Estimates, from a fitted model

# ML-estimated band gap [eV]; ML-estimated static dielectric constant; ML-estimated thermal conductivity k [W/(cm K)]; ML-estimated melting point [kelvin]; ML-estimated atomic volume [Å³]
Lu₂Mn₄FeP₂O₁₄: 2.5 12.4 0.027 1589 11.89
Ge0.8Si0.2P (C2/m): 1.1 12.2 0.11 1023 20.8
Zn₁.₉₈Cd₀.₀₂TeMoO₇: 4.1 10.2 0.014 1125 14.15
CeTeO (P4/nmm, no. 129): 1.0 19.9 0.027 2012 22.3
Sr₁₀Fe₂Ge₃P₂O₂₃: 3.2 11.0 0.015 1715 14.40
Cs₀.₀₆K₂.₉₄N: 1.1 7.6 0.017 614 40.4
Mg₂In₂Se₂Te₃: 1.8 11.2 0.017 1183 29.7
ordered BeTe₀.₅S₀.₅: 3.2 7.9 0.25 1863 18.01
Cd(NH₃)₂Br₂: 4.3 7.0 0.015 611 13.57
Cs₂SeI₂Br₄: 1.8 8.7 0.0042 739 37.4
K₂HfSO₆: 5.7 14.6 0.030 1620 13.75
Ba₀.₁Pb₀.₉Se (Fm3̄m, no. 225): 0.40 217 0.010 1331 29.4
Zn₀.₈₉Mn₀.₁₁Te: 2.3 10.6 0.038 1322 28.3
Ca₀.₄SiMg₀.₆N₂ (P4/nmm, no. 129): 4.9 12.3 0.074 1873 11.33
Ca5Zn(Ga2Se5)3: 2.7 11.3 0.010 1225 25.2
SbSe₀.₂AgS₁.₈: 1.6 34.9 0.0031 765 23.1